Estimates for ideal, clean interfaces

* Co2B(110) on Ta3AlC2(0001): surrogate r2SCAN+rVV10 W_sep 5.37 J/m2
* BaMoO3(100) on ZnSe2(100): surrogate r2SCAN+rVV10 (remark: this method failed a lab check: work of separation) W_sep 1.13 J/m2
* PtGe2(101) on ZrPtGe(001): surrogate r2SCAN+rVV10 W_sep 2.42 J/m2
* Pmmn TaNi3(010) on Pm-3m NiAl(111): surrogate r2SCAN+rVV10 W_sep 4.29 J/m2
* Ni(001)/rock salt-type ZrC(001): surrogate r2SCAN+rVV10 (remark: this method has passed no lab check, and failed one on pairs that react) W_sep 3.34 J/m2
* TiH2(101) on V3S(101): surrogate r2SCAN+rVV10 W_sep 2.68 J/m2
* P63/mmc Ti(0001) on I41md TaAs(001): surrogate r2SCAN+rVV10 W_sep 5 J/m2
* Pt2Ge(10-11) on In(110): surrogate r2SCAN+rVV10 W_sep 2.48 J/m2
* YGa2(0001) on NiTe2(0001): surrogate r2SCAN+rVV10 W_sep 2.14 J/m2
* WC(10-11) on TiTe2(0001): surrogate r2SCAN+rVV10 W_sep 1.41 J/m2
* PtGe2(110) on BaH2(100): surrogate r2SCAN+rVV10 (remark: this method failed a lab check: work of separation) W_sep 1.02 J/m2
* P-43m Cu3TaSe4(110) on F-43m BeTe(110): surrogate r2SCAN+rVV10 W_sep 0.62 J/m2
* hexagonal NbN(10-11) on Ag(110): surrogate r2SCAN+rVV10 W_sep 2.54 J/m2
* I41/amd WB(001) on R-3m NaInSe2(11-20): surrogate r2SCAN+rVV10 (remark: this method failed a lab check: work of separation) W_sep 1.3 J/m2
* InF3(01-12) on ScAlN2(100) [wurtzite (11-20)]: surrogate r2SCAN+rVV10 W_sep 2.89 J/m2
* Hf3Ge(110) on LaGaO3(100): surrogate r2SCAN+rVV10 (remark: this method failed a lab check: work of separation) W_sep 3.07 J/m2